Estimates for ideal, clean interfaces

We ran surrogate r2SCAN+rVV10 on ThGe(100) (Fm-3m) on a SrS2(112) (I4/mcm) substrate (remark: this method failed a lab check: work of separation) and found that its work of separation (WoS) is 1.15 J/m². We ran surrogate r2SCAN+rVV10 on P63/mmc Co(0001) on Pm-3m LaPd3(110) and found that its work of separation (WoS) is 3.06 J/m². When TmAu(110) (Pm-3m) on a GaN(11-20) (P63mc) substrate is calculated with surrogate r2SCAN+rVV10 (remark: this method failed a lab check: work of separation), the work of separation (WoS) is 2.15 J/m². We ran surrogate r2SCAN+rVV10 on an Al(001) coating on TiAl-terminated antiperovskite-structured Ti3AlN(001) (remark: this method has passed no lab check, and failed one on pairs that react) and found that its interfacial cleavage energy is 2.46 J/m². We ran surrogate r2SCAN+rVV10 on Sr4As2O(001) (I4/mmm) on a HfGeO4(001) (I41/a) substrate and found that its work of separation (WoS) is 0.89 J/m². When Bi(01-12) (R-3m) on a Ti2GaC(0001) (P63/mmc) substrate is calculated with surrogate r2SCAN+rVV10, the work of separation (WoS) is 3.07 J/m². We ran surrogate r2SCAN+rVV10 on Pd2Si(11-21) (P-62m) on a CdAs2(110) (I4122) substrate (remark: this method failed a lab check: work of separation) and found that its work of separation (WoS) is 1.3 J/m². We ran surrogate r2SCAN+rVV10 on BaNb4O6(001) (P4/mmm) on a C(100) (Fd-3m) substrate (remark: this method failed a lab check: work of separation) and found that its work of separation (WoS) is 3.26 J/m². When WSi2(001) (I4/mmm) on an AuSn(10-11) (P63/mmc) substrate is calculated with surrogate r2SCAN+rVV10, the work of separation (WoS) is 2.23 J/m². When KTaO3(110) (Pm-3m) on a BaCu2Se2(100) (Pnma) substrate is calculated with surrogate r2SCAN+rVV10, the work of separation (WoS) is 1.17 J/m². When P-31c Ti3O(0001) on R-3m B6O(10-11) is calculated with surrogate r2SCAN+rVV10 (remark: this method failed a lab check: work of separation), the work of separation (WoS) is 5.49 J/m². We ran surrogate r2SCAN+rVV10 on Ag(001) on TaN-ended TaN(10−11) (tungsten carbide structure) (remark: this method has passed no lab check, and failed one on pairs that react) and found that its interfacial cleavage energy is 2.03 J/m². When Mg(0001) (P63/mmc) on a CaAg(001) (Cmcm) substrate is calculated with surrogate r2SCAN+rVV10, the work of separation (WoS) is 1.38 J/m². We ran surrogate r2SCAN+rVV10 on Ru(10-11) (P63/mmc) on a LaRu2(100) (Fd-3m) substrate and found that its work of separation (WoS) is 4.08 J/m². We ran surrogate r2SCAN+rVV10 on Pm-3m LaPd3(100) on P63/mmc Er(10-10) and found that its work of separation (WoS) is 3.85 J/m². When P6/mmm LaCu2(10-11) on I4/mmm HfH2(112) is calculated with surrogate r2SCAN+rVV10, the work of separation (WoS) is 1.95 J/m². When YMg(100) (Pm-3m) on a Cr5B3(101) (I4/mcm) substrate is calculated with surrogate r2SCAN+rVV10, the work of separation (WoS) is 3.62 J/m². When CrB(010) (Cmcm) on a Ti2C(100) (Fd-3m) substrate is calculated with surrogate r2SCAN+rVV10, the work of separation (WoS) is 4.11 J/m². When Ti2AlN(0001) (P63/mmc) on a Nb3Te(110) (Pm-3n) substrate is calculated with surrogate r2SCAN+rVV10, the work of separation (WoS) is 4.15 J/m². We ran surrogate r2SCAN+rVV10 on AgScO2(0001) (R-3m) on a SrCuAs(11-20) (P63/mmc) substrate and found that its work of separation (WoS) is 2.16 J/m². When WB(001) (I41/amd) on a Ta2Se3(10-1) (P21/m) substrate is calculated with surrogate r2SCAN+rVV10, the work of separation (WoS) is 1.04 J/m². When ZnGeAs2(110) (I-42d) on a CdZnTe2(100) (P-4m2) [zincblende (110)] substrate is calculated with surrogate r2SCAN+rVV10, the work of separation (WoS) is 0.49 J/m². When CaH2(001) (Pnma) on a CaIn2P2(0001) (P63/mmc) substrate is calculated with surrogate r2SCAN+rVV10, the work of separation (WoS) is 1.06 J/m². We ran surrogate r2SCAN+rVV10 on ZrGe2(021) (Cmcm) on a Hf3AlN(001) (Cmcm) substrate and found that its work of separation (WoS) is 2.67 J/m². When Ti3InN(111) (Pm-3m) on a Zr2InN(0001) (P63/mmc) substrate is calculated with surrogate r2SCAN+rVV10, the work of separation (WoS) is 4.25 J/m². We ran surrogate r2SCAN+rVV10 on R-3m KYS2(10-14) on F-43m BeTe(110) and found that its work of separation (WoS) is 0.47 J/m². When ZnO(0001)A (P63mc) on a SiC(111)A (F-43m) substrate is calculated with surrogate r2SCAN+rVV10, the work of separation (WoS) is 5.7 J/m². When Pnma Ru2Si(001) on P4/mbm Hf3Si2(111) is calculated with surrogate r2SCAN+rVV10, the work of separation (WoS) is 4.37 J/m². We ran surrogate r2SCAN+rVV10 on I4/mmm In(101) on P4/mmm FePt(101) and found that its work of separation (WoS) is 2.36 J/m². We ran surrogate r2SCAN+rVV10 on a Co(0001) coating on rock salt-structured ScN(001) (remark: this method failed its lab check) and found that its interfacial cleavage energy is 1.94 J/m². We ran surrogate r2SCAN+rVV10 on I4/mmm ZrH2(101) on I41md NbAs(001) and found that its work of separation (WoS) is 3.17 J/m². When C2/c GdNbO4(010) on P-3m1 HfS2(0001) is calculated with surrogate r2SCAN+rVV10, the work of separation (WoS) is 0.22 J/m².